- AuGa/Si(100) stack: ML-r2SCAN with HSE06 band edges (remark: this method failed a lab check) p-SBH 0.43 eV